A fitted model's guesses (not calculations):

We ran ML-r²SCAN on a-Hf₀.₅Al₀.₅O₁.₀₆₅N₀.₄₅₇ (remark: a learned potential made the glass) and found that its static dielectric constant is 16.
When Gd₂MgZrO₆ (P2₁/c) is calculated with ML-r²SCAN (remark: without LO-TO splitting), the top optical phonon is 675 cm⁻¹.